{"formula": "monoclinic Sr2ZrVO6", "sg": "No. 14", "xc": "ML-r2SCAN+U", "effective hole mass [m₀]": 5.5}
{"formula": "cubic Co2TaMn", "sg": "No. 225", "xc": "ML-r2SCAN", "formation energy [eV atom⁻¹]": -0.23}